Estimates, from a fitted model

For each compound: ML-estimated bulk modulus K [GPa]; ML-estimated highest optical phonon frequency [cm⁻¹]
Ba1.96Sr0.04P: 27.4, 206
Li3Dy3O12Te2: 125, 762
Pnnm As1.8P0.2Ru: 155, 376
Pb0.97Ba0.03O2: 137, 643
Fm-3m Ti0.8Nb0.2C0.98: 252, 666
Cd5B3BrO9: 103, 1276
CeP2O7: 48.8, 1241
CuAl6: 88, 347
Nb6CoRhO18: 188, 901
Ta0.94Nb0.06C: 345, 626
SnTlBr3: 17.9, 142
FeGdSe3: 64, 242
P-62m IrLi2O4: 81, 768
BiErO3: 89, 615
BiCaSeO: 55, 479
Tl1.6Cd0.4Mn2O7: 197, 704